# Properties predicted by machine learning for materials that may not exist (not calculations)

With ML-r²SCAN+rVV10, we obtain for Cs2Rb2CdP2 (R-3m) an electron eff. mass (ab plane) of 0.33 m_e.
Calculations on Pd3Ni3Cu2 (P4/mmm) with ML-r2SCAN meta-GGA yield a highest plasma frequency ωp in any direction of 5.88 eV.